Surrogate-model predictions

Crystal & Space group & Case & Method & Result \\
\hline
α-quartz SiO2 & P3221 & Zn on Si's site next to a vacancy of O & ML-estimated HSE06 hybrid DFT & binding energy of the complex (positive means attraction) for (Zn_Si-v_O)⁻ from Zn_Si⁻ + v_O⁰ 3.25 eV \\
c-In₂O₃ & - & F-Sr pair (F_O–Sr_In) & ML-predicted HSE06 hybrid DFT & binding energy of the complex (positive means attraction) for (F_O-Sr_In)⁺ from F_O⁺ + Sr_In⁰ 0.48 eV \\
wurtzite ZnO & - & Cd-Ga pair (Cd_Zn–Ga_Zn) & ML-estimated HSE06 hybrid DFT & binding energy of the complex (positive means attraction) for (Cd_Zn-Ga_Zn)⁺ from Cd_Zn⁰ + Ga_Zn⁺ 0.07 eV \\
diamond-cubic Ge & Fd-3m & Ga on Ge's site next to interstitial Co & ML-estimated HSE06 hybrid DFT & binding energy of the complex (positive means attraction) for neutral defects 1.17 eV \\